crystal  system  theory  solution energy relative to the elemental solute [eV]
face-centered cubic Ag  dilute Bi impurity  ML-r2SCAN meta-GGA  0.58